Approximate values from a learned model for known or invented materials (not simulated directly):

| Crystal | Space group | Case | Method | Result |
|---|---|---|---|---|
| Sr3MgTe3Se9 | Cccm | - | ML-r²SCAN+rVV10 | plasma frequency 3.79 eV |
| Sc5Co2In4 | Pbam | neutral Sc vacancy, Sc-rich | ML-r²SCAN | formation energy 1.79 eV |
| YSe (yttrium monoselenide) | P-1 | - | ML-r²SCAN+D4 | shear modulus 36.7 GPa |
| SrZnB2O5 | C2 | - | ML-r²SCAN | formation energy -2.60 eV/atom |